Estimates for ideal, clean interfaces

## CaTi2O4(001) [Cmcm] on a ScB12(110) [Fm-3m] substrate
ML-predicted r2SCAN+rVV10 results
W_sep: 2.48 J/m²

## LaNi2(110) [Fd-3m] on a Cu2ZnGeS4(110) [I-42m] substrate
ML-predicted r2SCAN+rVV10 results
remark: this method failed a lab check: work of separation
W_sep: 2.54 J/m²